Surrogate-model predictions for possibly hypothetical materials (not simulated directly)

At the ML-r²SCAN+rVV10 level, As2 Cs2 S1 Se3 (space group P1) shows an electron effective mass for density of states calculations of 1.94 m0.

According to ML-r²SCAN+rVV10, Br6 Ca1 La1 Tl1 (space group P-31c) has an electron effective mass for density of states calculations of 25.5 m0.

At the ML-r²SCAN+U level, B2 Co1 Cr1 O6 (space group C2/c) shows an electron effective mass for density of states calculations of 6.3 m0.

According to ML-r2SCAN, NaAlTe2O8 (space group C2/c) has an electron effective mass for density of states calculations of 0.50 m0.